Estimates from a network trained on simulations for possibly hypothetical materials (not first-principles results).

With ML-r2SCAN, we obtain for Mg3Zr/amorphous HfO2 (remark: a learned potential made the glass) a W_sep (unrelaxed) of 1.94 J/m^2.
Calculations on BiMo/amorphous SiO2 with ML-r2SCAN (remark: a learned potential made the glass) yield a W_sep (unrelaxed) of 0.04 J/m^2.
With ML-r2SCAN, we obtain for crystalline Mo3W/amorphous Al2O3, interfacial oxygen 7 nm⁻² (remark: a learned potential made the glass) a W_sep (unrelaxed) of 1.73 J/m^2.
Calculations on crystalline Si3Hf/amorphous HfO2, interfacial oxygen 4.5 nm⁻² with ML-r2SCAN (remark: a learned potential made the glass) yield a W_sep (unrelaxed) of 3.07 J/m^2.
With ML-r2SCAN, we obtain for Ba3Hf on amorphous ZrO2 with 4.5 O/nm² between them (remark: a learned potential made the glass) a W_sep (unrelaxed) of 3.31 J/m^2.
With ML-r2SCAN, we obtain for RuSn/amorphous HfO2 (remark: a learned potential made the glass) a W_sep (unrelaxed) of 0.35 J/m^2.
Calculations on LaV/amorphous HfO2 with ML-r2SCAN (remark: a learned potential made the glass) yield a W_sep (unrelaxed) of 3.10 J/m^2.
Calculations on Y3Tl/amorphous Al2O3 with ML-r2SCAN (remark: a learned potential made the glass) yield a W_sep (unrelaxed) of 3.30 J/m^2.
Calculations on CaGa on amorphous SiO2 with ML-r2SCAN (remark: a learned potential made the glass) yield a W_sep (unrelaxed) of 2.18 J/m^2.
With ML-r2SCAN, we obtain for Co3Pd/amorphous ZrO2 (remark: a learned potential made the glass) a W_sep (unrelaxed) of 1.48 J/m^2.
With ML-r2SCAN, we obtain for Ta3Sb/amorphous HfSiO4 (remark: a learned potential made the glass) a W_sep (unrelaxed) of 0.56 J/m^2.
With ML-r2SCAN, we obtain for crystalline Ta3Al/amorphous ZrO2 (remark: a learned potential made the glass) a W_sep (unrelaxed) of 3.55 J/m^2.
With ML-r2SCAN, we obtain for Ta3Au/amorphous ZrO2 (remark: a learned potential made the glass) a W_sep (unrelaxed) of 2.90 J/m^2.
Calculations on Ta3La/amorphous Al2O3 with ML-r2SCAN (remark: a learned potential made the glass) yield a W_sep (unrelaxed) of 2.34 J/m^2.
Calculations on largely disordered AlZn/amorphous Al2O3 with ML-r2SCAN (remark: a learned potential made the glass) yield a W_sep (unrelaxed) of 1.70 J/m^2.
Calculations on AuMn/amorphous Al2O3 with ML-r2SCAN (remark: a learned potential made the glass) yield a W_sep (unrelaxed) of 0.66 J/m^2.